C2Ta2V (C2/m, monoclinic), (001) surface | ML-DFT-r2SCAN | surface formation energy 2.67 J/m^2
CdF6Pt (P-31c, trigonal) | ML-r2SCAN+U | effective mass of holes 6.5 m_0
O7Sc2SiSn2 (P-1, triclinic) | ML-DFT-r2SCAN | effective mass of holes 1.63 m_0
AcCsF6Rb2 (C2/m, monoclinic) | ML-DFT-r2SCAN | predicted band gap E_g 6.06 eV
Cr3Ir2Ni3Sn2 (Pm-3m, cubic), (111) surface | ML-DFT-r2SCAN | work function 4.35 eV
cubic InP(110)/tetragonal Bi2O2Se(112) heterojunction | ML-r2SCAN+rVV10 with HSE06 band edges | VBM of the film relative to the substrate 0.45 eV
GdCuBi2 (P4/nmm) | ML-r2SCAN+rVV10 | predicted band gap E_g 0.00 eV
a-Al0.79Ti0.21O1.605 | ML-r2SCAN+rVV10 (remark: a learned potential made the glass) | gravimetric density 3.37 g/cc
Mg(0001)/β-silicon nitride-structured Si3N4(10−10) stack | ML-r2SCAN+rVV10 (remark: this method failed a lab check) | ideal work of separation 2.20 J/m^2
AlP0.375As0.625/Ge heterostructure (substrate: GaP(001)) | ML-HSE06+SOC (remark: this method failed a lab check) | VBM of the first layer relative to the second layer -1.50 eV
DyTi2Y2Zr (Cmcm, orthorhombic) | ML-DFT-r2SCAN | electrical resistivity at 300 K 144 μΩ-cm
As3GeSbSn3Te4 (Pc, monoclinic) | ML-DFT-r2SCAN | shear modulus 16.2 GPa
As2Na8Te (Immm, orthorhombic), (100) surface, from the bulk band edges | ML-DFT-HSE06 | E_vac − E_VBM 2.93 eV
AlNi6Sb (P4/mmm, tetragonal) | ML-DFT-r2SCAN | predicted band gap E_g 0.00 eV
hexagonal MoC(11-20)/rhombohedral IrF3(01-12) interface | ML-r2SCAN+rVV10 (remark: this method failed a lab check) | ideal work of separation 2.65 J/m^2
Hf5Pd4Rh (P4/mmm, tetragonal) | ML-DFT-r2SCAN | shear modulus 38.8 GPa
MgNa6Nb2S11Te2 (P-1, triclinic), (11-1) surface, from the bulk band edges | ML-DFT-HSE06 | E_vac − E_VBM 5.30 eV
Gd5Te4 (I4/m, tetragonal), tellurium–gadolinium anti-site defect pair, charge: 0 | ML-DFT-r2SCAN | E_f (close antisite pair) 4.01 eV
diamond(110)–HfRh interface | ML-r2SCAN with HSE06 band edges (remark: this method failed a lab check) | Schottky barrier height for electrons 4.36 eV
In2Pt3 (P-3m1, trigonal), (10-13) surface | ML-DFT-r2SCAN | surface formation energy 1.18 J/m^2
Hg8In4Ra9S12Se9 (R3, rhombohedral) | ML-r2SCAN+rVV10 (remark: without LO-TO splitting) | top zone-centre optical mode 324 cm^-1
Bi impurity in Ti at T = 750 K | ML-DFT-r2SCAN | grain boundary segregation free energy -0.38 eV
GeMgTe2 (Pna21, orthorhombic), Dy incorporated on the Ge sublattice | ML-r2SCAN with HSE06 band edges (remark: further charges may be stable; 4f levels left out) | (0/-1) level relative to the valence band maximum 1.44 eV
Y3C4 (P4/mnc), (101) surface | ML-DFT-PBEsol | work function 2.89 eV